Neural-network predictions (not simulated directly):

We ran ML-r2SCAN meta-GGA on Sr3Li11Zn22Ag3 (P21/m) and found that its interband contribution to ε_2 at 0.75 eV is 75. When LaSiAs2P (P21) is calculated with ML-r2SCAN meta-GGA, the m_e*[001] is 0.63 mₑ. We ran ML-r2SCAN meta-GGA on TiPd2Ag (P4/mmm) and found that its R_min at the reflectivity dip is 50.6 %. We ran ML-r2SCAN meta-GGA on Ba4Ca2Al3SnPd (Imm2) and found that its optical dielectric constant (real part, 633 nm) is 0.4. We ran ML-r2SCAN meta-GGA on IrPd2Ga (P63/mmc) and found that its absorption cross section per particle volume (C_abs/V) for a small sphere immersed in water, 700 to 1350 nm is 4.44 μm²/μm³. When C4H6N11NaO2 (C2/c) is calculated with ML-r2SCAN+rVV10, the density-of-states mass m_d* for holes is 8.8 mₑ. We ran ML-r2SCAN meta-GGA on BaScPt2 (Amm2) and found that its B/G is 2.67. We ran ML-r2SCAN meta-GGA on Ca2Ir2ZnAl3 (Cm) and found that its absorption cross section per particle volume (C_abs/V) for a small sphere immersed in water, 700 to 1350 nm is 5.41 μm²/μm³. We ran ML-r2SCAN meta-GGA on KRaGaH6 (Pna21) (temp. 300 K) and found that its lattice contribution to the thermal conductivity is 1.22 W/m-K. We ran ML-r2SCAN meta-GGA on ZnCoN2 (P312) and found that its average elastic wave velocity v_m is 3.28 km s⁻¹. We ran ML-r2SCAN+rVV10 with HSE06 band edges on the HgCdTe2(100) (P-4m2) [zincblende (110)]/FeGa3(001) (P42/mnm) heterojunction and found that its electron barrier from FeGa3 into HgCdTe2 is -0.54 eV. We ran ML-r2SCAN with HSE06 band edges on antisite Y on the Sr sublattice in SrY4Si5O17 (P21/m) (at the defect's most favorable μ limit) (remark: further charges may be stable) and found that its ΔE_f(q = +1) with the Fermi energy at the VBM is -3.79 eV. We ran ML-r2SCAN+U on Na11V4O16 (P1) and found that its maximum on-site magnetic moment is 0.67 μ_B. When CrH2Te3O10 (P21/c) is calculated with ML-r2SCAN+U shifted to the HSE06 gap, the energy at which direct absorption first reaches 1 per micrometre is 2.63 eV. We ran ML-r2SCAN meta-GGA on Ca3Ga7Zn2 (R-3m) and found that its reflectance (λ = 633 nm) is 67.3 %. When NiPtBi4 (P2/m) is calculated with ML-r2SCAN meta-GGA, the A_U is 1.23. We ran ML-r2SCAN+rVV10 on SbH3SO4F6 (P-1) (temp. 300 K) and found that its median heat-carrier lifetime is 3.60 ps. When Sr2CuCl6 (Cmce) is calculated with ML-r2SCAN meta-GGA, the maximum longitudinal phonon frequency at the Gamma point is 316 cm-1. When CaTb2Ag6 (P6/mmm) is calculated with ML-r2SCAN meta-GGA, the interband contribution to ε_2 at 5 eV is 4.88. When BiTaO4 (P21) is calculated with ML-r2SCAN meta-GGA, the cohesive energy per atom is 5.99 eV/atom. When Na4Y4Ti6SO23 (P42/nmc) is calculated with ML-r2SCAN meta-GGA, the splitting of the top two valence bands is 0.000 eV. When TiO(NO3)2 (Pnma) is calculated with ML-r2SCAN+rVV10, the density-of-states mass m_d* for holes is 9.9 mₑ. We ran ML-r2SCAN meta-GGA on SrIr4Ga6 (P-6m2) and found that its absorption cross section per particle volume (C_abs/V) for a small sphere immersed in water, 700 to 1350 nm is 4.04 μm²/μm³. When Y3ReB7 (Cmcm) is calculated with ML-r2SCAN meta-GGA, the C33 is 384 GPa.